The following values are all machine-learning estimates of the named functional's results, rather than calculations or measurements. Some random noise has been added.

What does estimated HSE06 give for the complex binding energy (positive if bound) for neutral defects of F on Ge's site next to Mg on Ge's site in zinc-blende SiGe (F-43m, an ordered alloy)? 2.4 eV.
When the Li–As complex (Li(Ge)–As(Ge)) in zinc-blende Si0.5Ge0.5 (an ordered alloy) is treated with estimated HSE06, the E_bind (neutral pair from neutral constituents, energy cost of separating the pair) is 1.1 eV.
For a platinum interstitial defect neighboring a substitutional selenium impurity at the nitrogen site in AlN (aluminum nitride), the estimated HSE06 binding energy (positive if they attract) (between neutral defects) is about 0.5 eV.
Our estimated r2SCAN estimate of the relaxed adhesion energy (work per area to split the interface, minimized over which surface keeps the impurity) for an overlayer of Sr(001) on ZrN(110) (rock salt type) with boron at 11.3 atoms per nm² at the buried interface (remark: not checked against measurements) is about 2.24 J/m2.
For one ruthenium atom in an interstitial position where Sc5Sn3 meets Si(001) (remark: an idealized interface), the segregation energy (dopant energy at the best interface site minus that inside the semiconductor) at the estimated r2SCAN level of theory is -2.1 eV.
